Calculated results with some random noise added

monoclinic hafnium(IV) oxide [P2$_{1}$/c, monoclinic], pair made of tin substituting for hafnium and strontium substituting for hafnium (Sn$_\text{Hf}$–Sr$_\text{Hf}$) by approximate HSE => pair binding energy (positive if bound) for E$_{F}$ = E$_{v}$ + E$_{g}$/2 0.18 eV
monoclinic ZrO2 [P21/c], La on Zr's site next to Nb on Zr's site by approximate HSE => pair binding energy (positive if bound) for n-type limit, E$_{F}$ = E$_{c}$ -0.05 eV
h-BN [P63/mmc], Be on B's site next to N on B's site by approximate HSE => pair binding energy (positive if bound) for Be$_\text{B}^{0}$ + N$_\text{B}^{1+}$ ⇌ (Be$_\text{B}$-N$_\text{B}$)$^{1+}$ 2.21 eV
gallium monoarsenide, pair made of carbon substituting for arsenic and copper substituting for gallium (C$_\text{As}$–Cu$_\text{Ga}$) by approximate HSE (remark: C_As–Cu_Ga(0) may not be converged) => pair binding energy (positive if bound) for C$_\text{As}^{1-}$ + Cu$_\text{Ga}^{0}$ + h⁺ ⇌ (C$_\text{As}$-Cu$_\text{Ga}$)$^{0}$ -0.05 eV
elemental silicon, pair made of a substitutional arsenic atom and a substitutional nitrogen atom (As$_\text{Si}$–N$_\text{Si}$) by approximate HSE => pair binding energy (positive if bound) for As$_\text{Si}^{1+}$ + N$_\text{Si}^{1-}$ ⇌ (As$_\text{Si}$-N$_\text{Si}$)$^{0}$ 1.89 eV
ordered Hf$_{0.5}$Zr$_{0.5}$O$_{2}$ [Pc, monoclinic], pair made of strontium substituting for hafnium and tungsten substituting for hafnium (Sr$_\text{Hf}$–W$_\text{Hf}$), ordered arrangement of the alloy atoms by approximate HSE => pair binding energy (positive if bound) for Sr$_\text{Hf}^{2-}$ + W$_\text{Hf}^{0}$ ⇌ (Sr$_\text{Hf}$-W$_\text{Hf}$)$^{2-}$ -0.04 eV
indium monophosphide, pair made of carbon substituting for phosphorus and zinc substituting for indium (C$_\text{P}$–Zn$_\text{In}$) by approximate HSE => pair binding energy (positive if bound) for n-type limit, E$_{F}$ = E$_{c}$ -0.92 eV
α-quartz SiO2 [P3221], Mg on Si's site next to interstitial Cu by approximate HSE (remark: Mg_Si–Cu_i(0) can rearrange into a lower defect; Mg_Si–Cu_i can rearrange into a lower defect; the host may rearrange around Mg_Si(0)) => pair binding energy (positive if bound) for neutral defects 8.5 eV